# ML estimates for possibly hypothetical materials (not simulated directly)

We ran ML-hybrid DFT (HSE06) on S_Br in SmSBr (P4/nmm) (remark: further charges may be stable; 4f levels left out) and found that its (−/0) charge transition level above the VBM is 0.8 eV.
We ran ML-DFT (r2SCAN) on arsenic in tungsten at 850 K and found that its free energy change per solute atom on segregation from the bulk to grain boundaries is -1.8 eV.
When I41/a BaAu2O4(100) on Fd-3m ZnGa2O4(110) is calculated with ML-r²SCAN+rVV10 with HSE06 band edges, the VBO (BaAu2O4 relative to ZnGa2O4) is 0.9 eV.
When MgS1−xTex (x = 0.0625)/InxAl1−xP (x = 0.3125) (substrate: GaAs(001)) is calculated with ML-HSE06 with spin–orbit coupling (remark: this method failed a lab check), the CBO (In0.3125Al0.6875P relative to MgS0.9375Te0.0625) is -0.4 eV.
We ran ML-DFT (r2SCAN) on GaRhF6 (R-3) (remark: without LO-TO splitting) and found that its highest Γ-point phonon frequency is 618 cm-1.
When glassy 58.7Ta2O5–41.3BaO (mol%) is calculated with ML-r²SCAN+rVV10 (remark: a learned potential made the glass), the density is 7.1 g/cm³.
When tetragonal Sr4P2O (101) on a hexagonal MgB2 (0001) substrate is calculated with ML-r²SCAN+rVV10 (remark: this method failed a lab check), the work of separation is 2.2 J m-2.
When Cu4CrSe4 (R3c) is calculated with ML-DFT (r2SCAN), the formation energy is -0.3 eV per atom.
When hexagonal CdS (10-10) grown on half-Heusler YNiSb (110) is calculated with ML-r²SCAN+rVV10 with HSE06 band edges, the VBO (CdS relative to YNiSb) is -1.9 eV.
We ran ML-r²SCAN+rVV10 on the monolayer antimonene/Fe (100) interface and found that its work per unit area to rigidly separate the interface is 2.7 J m-2.
We ran ML-r²SCAN+rVV10 on amorphous Ga48Sb40Sn12 oxide (remark: a learned potential made the glass) and found that its energy of formation is -1.8 eV per atom.
When PbCe8Cu2O20 (I41/a) is calculated with ML-DFT (r2SCAN), the bulk modulus B_0 is 172 GPa.
When HfNbAl2 (Amm2) is calculated with ML-DFT (r2SCAN), the plasma energy is 4.0 eV.
We ran ML-DFT-PBEsol on Ni5Te3 (C2/c) and found that its room-temperature resistivity is 37 μΩ·cm.
We ran ML-r²SCAN+rVV10 with HSE06 band edges on monolayer Sb2Te3 on Ru(10-11) (remark: this method failed a lab check) and found that its n-type Schottky barrier is -0.2 eV.
When the (010) surface of Sc2Ru2Sn (Immm) is calculated with ML-DFT (r2SCAN), the workfunction is 4.0 eV.
We ran ML-DFT (r2SCAN) on KLiTlFeF6 (F-43m) and found that its valence-band hole effective mass is 2.4 m_0.
When C13H21BrMgO (P-1) is calculated with ML-r²SCAN+rVV10, the valence-band hole effective mass is 9 m_0.
When melt-quenched amorphous Co32Cu46P22 is calculated with ML-DFT (r2SCAN) (remark: a learned potential made the glass), the energy of formation is -0.1 eV per atom.
When Sm2Zr2O7 (F-43m) is calculated with ML-r²SCANh (remark: without LO-TO splitting), the highest Γ-point phonon frequency is 758 cm-1.
We ran ML-DFT (r2SCAN) on MgZr6P4 (Cmcm) and found that its shear modulus μ is 63 GPa.
When Fe on Co's site in Ba2CoAs2 (Ibam) is calculated with ML-hybrid DFT (HSE06) (remark: further charges may be stable), the (−/0) charge transition level above the VBM is 1.0 eV.
When RbAgO2 (Cmcm) (at a temperature of 300 K) is calculated with ML-DFT (r2SCAN), the isotopically pure lattice thermal conductivity is 5 W/(m·K).
We ran ML-r²SCAN+rVV10 with HSE06 band edges on orthorhombic LaGaO3 (100) grown on orthorhombic La2TiO5 (100) and found that its VBO (LaGaO3 relative to La2TiO5) is -0.1 eV.